Estimates for ideal, clean interfaces

We ran ML-predicted r2SCAN+rVV10 on P4/mmm CuAu(001) on P4/mbm RbAlF₄(001) (remark: this method failed a lab check: work of separation) and found that its ideal work of separation is 0.2 J/m².
When Im-3m Na(111) on P-3m1 Er₂O₂Se(0001) is calculated with ML-predicted r2SCAN+rVV10 (remark: this method failed a lab check: work of separation), the ideal work of separation is 0.8 J/m².
When I4/mmm In(101) on I4/mcm Co2B(211) is calculated with ML-predicted r2SCAN+rVV10, the ideal work of separation is 2.4 J/m².
When Pa-3 PdSb₂(100) on Fm-3m Ag(100) is calculated with ML-predicted r2SCAN+rVV10, the ideal work of separation is 1.5 J/m².
We ran ML-predicted r2SCAN+rVV10 on Mo(110) on BeAl2O4(100) (olivine structure) (remark: this method failed a lab check: a work of adhesion's change between two substrates) and found that its ideal work of separation is 1.9 J/m².
We ran ML-predicted r2SCAN+rVV10 on Pm-3m BaNbO₃(110) on P4/mmm FePt(101) and found that its ideal work of separation is 1.3 J/m².
We ran ML-predicted r2SCAN+rVV10 on Cmcm YSi(010) on P63mc ZnS(0001)B (remark: this method failed a lab check: work of separation) and found that its ideal work of separation is 1.5 J/m².
We ran ML-predicted r2SCAN+rVV10 on I4mm Pb₂ZrTiO₆(110) [perovskite (100)] on R-3m Th₃N₄(0001) and found that its ideal work of separation is 1.7 J/m².